C12H17FN2O3 in P-1; ML-r²SCAN+rVV10 (remark: without LO-TO splitting); ω$_{max}$(Γ) 3251 cm⁻¹
RhInCa$_{2}$O$_{5}$ in P2$_{1}$/m, no. 11; ML-r2SCAN; bulk modulus 147 GPa
Mg4Ga7AlZr4N16 in I-4; ML-r²SCANh; heat of formation -1.05 eV atom⁻¹
IrMo$_{2}$Ti$_{3}$ in Cmmm, no. 65; ML-r2SCAN; predicted E$_{gap}$ 0.00 eV
Ac2CoAuC in P4/mmm; ML-r2SCAN; shear modulus μ 37.5 GPa
Ga$_{0.9375}$Al$_{0.0625}$Sb/Al$_{0.0625}$Ga$_{0.9375}$As$_{0.5625}$Sb$_{0.4375}$ interface on a (001) In$_{0.75}$Al$_{0.25}$As substrate; ML-HSE06+SOC (remark: this method failed a lab check); valence band offset of Al$_{0.0625}$Ga$_{0.9375}$Sb with respect to Al$_{0.0625}$Ga$_{0.9375}$As$_{0.5625}$Sb$_{0.4375}$ 0.31 eV
non-crystalline Si–Al–O–N (29.9 at.% Si, 11.1 at.% Al, 24.2 at.% O and 34.8 at.% N); ML-r²SCAN+rVV10 (remark: a learned potential made the glass); modulus of elasticity 189 GPa
Pt$_{2}$RbS$_{3}$ in R$\bar{3}$m, no. 166, Br replacing S; ML-HSE06 (remark: further charges may be stable); (+/0) level relative to the valence band maximum 1.23 eV